crystal & space group & case & method & remark & result \\
\hline
La2NbIr3Ge4 & P-4m2 & - & ML-r2SCAN & - & predicted band gap E$_{g}$ 0.00 eV \\
triclinic Cs1 Ga1 H2 O8 V2 & P$\bar{1}$ & - & ML-r²SCAN+rVV10 & - & G-modulus 19.2 GPa \\
Si/Si$_{0.21875}$Ge$_{0.75}$Sn$_{0.03125}$ heterostructure, (001) orientation, at the in-plane lattice constant of Ge & - & - & ML-HSE06 with spin–orbit coupling & this method failed a lab check & barrier height for holes going from Si to Si$_{0.21875}$Ge$_{0.75}$Sn$_{0.03125}$ -0.40 eV \\
amorphous Te15Sb14Ga22Se49 & - & - & an ML model of a learned potential & - & mass density (ρ) 5.00 g/cm^3 \\
tetragonal In2 Se4 Te1 & I4/m & Sn on the Te site & an ML model of the study of a defect (r²SCAN+rVV10, against HSE06's band edges) & further charges may be stable & ΔE$_{f}$ of the defect at midgap under optimal growth conditions for its formation 0.88 eV \\
monoclinic As2 S2 Se1 & P2$_{1}$/c & N on the Se site & ML-HSE06 & further charges may be stable & E(-/0) - E$_{VBM}$ 0.61 eV \\
tetragonal F12 Fr4 Mn2 Pd1 & I4$_{1}$/amd & T/K = 300 & ML-r²SCAN+U & - & isotopically pure lattice thermal conductivity 0.70 W/(m K) \\
glassy Te$_{29.7}$Hf$_{3.7}$O$_{66.7}$ & - & - & ML-r²SCAN+rVV10 & a learned potential made the glass & elastic modulus (E) 49.7 GPa \\